zinc selenide (P6$_3$mc, #186), Nd replacing Zn by ML-DFT-HSE06 (remark: further charges may be stable; 4f levels left out) => transition level ε(+1/0) measured from the VBM 2.5 eV
(10-10)-oriented B$_2$C$_3$Si$_3$V surface (R3m, #160) by ML-DFT-r2SCAN => surface energy γ 2.2 J m⁻²
YSiBO$_x$N$_y$ glass (Y:Si:B = 48:33:19, O:N = 76:24) by ML-r2SCAN+rVV10 (remark: a learned potential made the glass) => modulus of elasticity 103 GPa
Sr$_3$Al gate electrode on amorphous Al$_2$O$_3$ by ML-DFT-r2SCAN (remark: a learned potential made the glass; this method failed a lab check) => effective work function 3.2 eV